calcium chloride (010)/hexagonal silicon nitride (10-10)
functional: ML-r²SCAN+rVV10
remark: this method failed a lab check
interfacial work of separation: 1.16 J m⁻²

A15 tungsten(110)/strontium oxide (100)
functional: ML-r²SCAN+rVV10
remark: this method failed a lab check
interfacial work of separation: 1.72 J m⁻²